Surrogate-model predictions

With estimated HSE06, we obtain for the La-on-Zr substitution with substitutional Be on the Zr site as its nearest neighbour in ZrSiO4 in I41/amd (remark: shallow levels aren't counted) a ε(-2/-3) measured down from the conduction band edge of 4.5 eV.
Calculations on a single Ge atom replacing Al immediately neighbouring the Ni interstitial in rhombohedral LaAlO3 in R-3c with ML-HSE06 (remark: shallow levels aren't counted) yield a +2/+1 level below the conduction band minimum of 2.09 eV.
Calculations on La on Mo's site next to a vacancy of Mo in 2H-MoS2 with ML-estimated HSE06 (remark: shallow levels aren't counted) yield a +1/0 level below the conduction band minimum of 1.32 eV.
Calculations on beryllium on the silicon site next to tellurium substituting for carbon in 4H-SiC with ML-predicted HSE06 (remark: shallow levels aren't counted) yield a charge transition level (+1/0) below the conduction band minimum of 2.91 eV.